{"compound": "trigonal Ni₂₃Zr₆Sb₃As₇", "space_group": "P3̄, no. 147", "method": "ML-DFT (r2SCAN)", "imaginary dielectric function ε2 (interband only) at 1.5 eV": 27}
{"compound": "hexagonal Mo₂Ni₆LaYB₂", "space_group": "P6/mmm, no. 191", "method": "ML-DFT (r2SCAN)", "imaginary dielectric function ε2 (interband only) at 1.5 eV": 29}
{"compound": "rhombohedral SnAu₃Sc₄", "space_group": "R3̄m, no. 166", "method": "ML-DFT (r2SCAN)", "imaginary dielectric function ε2 (interband only) at 1.5 eV": 12}
{"compound": "tetragonal RuMo₄Si₃", "space_group": "I4/mcm, no. 140", "method": "ML-DFT (r2SCAN)", "imaginary dielectric function ε2 (interband only) at 1.5 eV": 36}
{"compound": "tetragonal Ni₅IrY", "space_group": "P4/mmm, no. 123", "method": "ML-DFT (r2SCAN)", "imaginary dielectric function ε2 (interband only) at 1.5 eV": 33}
{"compound": "triclinic Al₇AgCe₂", "space_group": "P1̄, no. 2", "method": "ML-DFT (r2SCAN)", "imaginary dielectric function ε2 (interband only) at 1.5 eV": 32}
{"compound": "hexagonal Al₅Sr₅Ge", "space_group": "P6̄m2, no. 187", "method": "ML-DFT (r2SCAN)", "imaginary dielectric function ε2 (interband only) at 1.5 eV": 25}
{"compound": "monoclinic Zn₂RhSr₂", "space_group": "C2/m, no. 12", "method": "ML-r²SCAN+rVV10", "imaginary dielectric function ε2 (interband only) at 1.5 eV": 18}
{"compound": "Hg6Tl2Te", "space_group": "Fmmm", "method": "ML-DFT (r2SCAN)", "imaginary dielectric function ε2 (interband only) at 1.5 eV": 26}
{"compound": "tetragonal Sc₁₂Si₄SeSN₆", "space_group": "P4mm, no. 99", "method": "ML-DFT (r2SCAN)", "imaginary dielectric function ε2 (interband only) at 1.5 eV": 14}
{"compound": "orthorhombic Mg₆OsNi₅", "space_group": "Cmmm, no. 65", "method": "ML-DFT (r2SCAN)", "imaginary dielectric function ε2 (interband only) at 1.5 eV": 23}
{"compound": "monoclinic PtPd₆W₂", "space_group": "C2/m, no. 12", "method": "ML-DFT (r2SCAN)", "imaginary dielectric function ε2 (interband only) at 1.5 eV": 42}
{"compound": "orthorhombic RhNi₂Ge", "space_group": "Fmmm, no. 69", "method": "ML-DFT (r2SCAN)", "imaginary dielectric function ε2 (interband only) at 1.5 eV": 39}
{"compound": "rhombohedral ScLa₂O₃", "space_group": "R3̄m, no. 166", "method": "ML-DFT (r2SCAN)", "imaginary dielectric function ε2 (interband only) at 1.5 eV": 14}
{"compound": "Ru3RhAl4", "space_group": "P4/mmm", "method": "ML-DFT (r2SCAN)", "imaginary dielectric function ε2 (interband only) at 1.5 eV": 4.5}
{"compound": "orthorhombic GaCa₃", "space_group": "Cmcm, no. 63", "method": "ML-r²SCAN+rVV10", "imaginary dielectric function ε2 (interband only) at 1.5 eV": 17}